Estimates, from a fitted model

# ML-estimated thermal conductivity [W/(cm K)]; ML-estimated indentation hardness [GPa]; ML-estimated formation enthalpy [eV/atom]
Zn0.14Mg0.86O 0.093 9.1 -2.93
Cu3NbS3.56Se0.44 0.0289 3.51 -0.70
CuSbSCl2 0.0095 1.16 -0.65
Bi2Se4Zn 0.0078 1.14 -0.45
Au3Na9PrS7Te2 0.0067 1.33 -1.10
HO8W2Y 0.0288 4.98 -2.52